Values estimated by a neural network for real and hypothetical materials (not simulated directly):

formula & symmetry & theory & result \\
\hline
Ta8Mn4Be3Sn3C6 & Pc & ML-r²SCAN & plasma frequency 2.29 eV \\
TlSr2CuS5 & P4/mmm & ML-r²SCAN & plasma frequency 3.36 eV \\
Zr5TiSb2 & I4/mcm & ML-r²SCAN & plasma frequency 2.38 eV \\
CaPdTl2 & Cmcm & ML-r²SCAN & plasma frequency 4.84 eV \\
Ni2Cu & P2/m & ML-r²SCAN & plasma frequency 5.95 eV \\
Ni8AlAs2 & Immm & ML-r²SCAN & plasma frequency 3.43 eV \\
Sr4ZnIn & P4/mmm & ML-r²SCAN & plasma frequency 3.24 eV \\
MnIr2Zn8 & Immm & ML-r²SCAN & plasma frequency 3.59 eV \\
TiCoRuCu2 & I-4m2 & ML-r²SCAN & plasma frequency 3.44 eV \\
Ni6GaSi & Fm-3m & ML-r²SCAN & plasma frequency 2.93 eV \\
Y9Mg3Si2 & P-3m1 & ML-r²SCAN & plasma frequency 1.68 eV \\
Li6MgPb2 & P-3m1 & ML-r²SCAN, from the Fermi surface & average unscreened plasma frequency 3.02 eV \\
Ti9Cu4Ge5 & Pbam & ML-r²SCAN & plasma frequency 1.93 eV \\
Ca6La3Ni3Ru5Rh7 & Cmcm & ML-r²SCAN & plasma frequency 2.54 eV \\
Mg2Ru3Cu3 & P6_3/mcm & ML-r²SCAN & plasma frequency 3.43 eV \\
TaTi9FePd12Pt3 & Pm & ML-r²SCAN & plasma frequency 2.40 eV \\
CuNbYS4 & Imma & ML-r²SCAN & plasma frequency 2.17 eV \\
TiTaCrAg & F-43m & ML-r²SCAN & plasma frequency 3.87 eV \\
Nb6Ga7Al16 & Fm-3m & ML-r²SCAN & plasma frequency 2.71 eV \\
ZrTaRh2 & Amm2 & ML-r²SCAN, from the Fermi surface & average unscreened plasma frequency 4.05 eV \\
Na2Sc6TiMnS7 & R-3m & ML-r²SCAN & plasma frequency 1.88 eV \\
Cu3Ni4Pd2Rh3 & Pca2_1 & ML-r²SCAN & plasma frequency 4.11 eV \\
Hf15CuGe16 & Cm & ML-r²SCAN & plasma frequency 2.54 eV \\
TiIr5Si & P4/mmm & ML-r²SCAN & plasma frequency 5.02 eV \\